According to ML-r2SCAN+rVV10, BF$_5$Ra in Cc, no. 9 has an effective hole mass of 14.6 mₑ.
At the ML model of the study of a defect (r2SCAN+rVV10, against HSE06's band edges) level, $\mathrm{P_{S}}$ in HgS$_3$Zn$_2$ in Cc, no. 9 (remark: further charges may be stable) shows a defect formation energy at mid-gap under the most favorable growth conditions of 1.27 eV.
According to ML-DFT-r2SCAN, a Ba$_2$Bi$_7$Ir$_8$O$_{45}$Rh$_7$(211) slab in Pm$\bar{3}$, no. 200 has a work function Φ of 5.29 eV.
According to ML-DFT-r2SCAN, a S$_4$SeSn$_3$Te(001) slab in P4bm, no. 100 has an E$_{surf}$ of 0.17 J m-2.
According to ML-r2SCAN+rVV10, an As$_3$ScSe$_6$(001) slab in P2/m, no. 10 has an E$_{surf}$ of 0.17 J m-2.
According to ML-DFT-HSE06, C8H5CoSe5 in P21 has an estimated bandgap of 1.39 eV.
At the ML-DFT-r2SCAN level, a crystalline W$_3$Nb gate on Al$_2$O$_3$ (remark: a learned potential made the glass; this method failed a lab check) shows an effective work function of the metal on the dielectric of 4.21 eV.
According to ML-r2SCAN+rVV10, P$_2$O$_5$–SiO$_2$–Al$_2$O$_3$ glass (29.9 mol% P$_2$O$_5$, 61.1 mol% SiO$_2$, 9 mol% Al$_2$O$_3$) (remark: a learned potential made the glass) has a material density of 2.36 g/cc.
According to ML-DFT-r2SCAN, CuZn2SeO6 in C2/c has an effective hole mass of 6.3 mₑ.
According to ML-r2SCAN+rVV10 with HSE06 band edges, P3121 GaPO4(0001) on F-43m CdTe(110) has a valence band offset of GaPO$_4$ with respect to CdTe of -3.11 eV.
At the ML-HSE06+SOC level, In0.1875Ga0.8125As0.5625P0.4375/ZnS0.625Se0.125Te0.25 on GaAs(001) (remark: this method failed a lab check) shows a valence band offset of In$_{0.1875}$Ga$_{0.8125}$As$_{0.5625}$P$_{0.4375}$ with respect to ZnS$_{0.625}$Se$_{0.125}$Te$_{0.25}$ of 0.48 eV.
According to ML-r2SCAN+rVV10, the Cd(0001)–ML GaSe interface has a work per unit area to rigidly separate the interface of 0.34 J m-2.
According to an ML model of a dielectric-dependent hybrid+SOC, the SrTi$_{0.75}$Sn$_{0.25}$O$_3$/KTaO$_3$ heterojunction, coherently strained to (001)-oriented NaTaO$_3$ (remark: this method failed a lab check) has a conduction band offset of KTaO$_3$ with respect to SrSn$_{0.25}$Ti$_{0.75}$O$_3$ of -0.20 eV.
According to ML-DFT-r2SCAN, AsLuO$_4$ in Cmmm, no. 65 (temperature: 300) has an average lattice thermal conductivity κ$_L$ at 300 K without isotope scattering (Boltzmann transport equation, r2SCAN) of 16.0 W/(m·K).
At the ML-r2SCAN+U level, CaCrO2 in P21/m shows a shear modulus of 71 GPa.
According to ML-r2SCAN+U, an O$_3$S(10$\bar{1}$0) slab in P6$_3$/m, no. 176 has an ionization energy of 9.76 eV.
At the ML-r2SCAN with HSE06 band edges level, the AuCu$_3$–SiGe(100) interface (remark: this method failed a lab check) shows an electron Schottky barrier of 0.71 eV.
According to ML-r2SCAN+rVV10, monolayer SnS2 on Ni(111) has a work per unit area to rigidly separate the interface of 2.83 J m-2.
According to ML-DFT-r2SCAN, CoSSb in P2$_1$3, no. 198 has a shear modulus of 92 GPa.
At the ML-r2SCAN with HSE06 band edges level, $\mathrm{Zr_{i}}$ in N$_2$SZr$_2$ in Immm, no. 71 (growth conditions giving the lowest defect formation energy) (remark: further charges may be stable) shows a formation energy with the Fermi level at midgap of 0.64 eV.
According to ML-DFT-r2SCAN, amorphous Fe45Al34La21 oxynitride with 6% N (remark: a learned potential made the glass) has a static relative permittivity of 15.1.
According to ML-DFT-r2SCAN, As$_2$O$_7$Sn in P2$_1$, no. 4 has a r2SCAN high-frequency relative permittivity of 2.97.
According to ML-r2SCAN+rVV10, monolayer WSe2 on Re(0001) has a work per unit area to rigidly separate the interface of 1.17 J m-2.
According to ML-DFT-HSE06, LaO$_8$TlW$_2$ in P2, no. 3 has an estimated bandgap of 4.02 eV.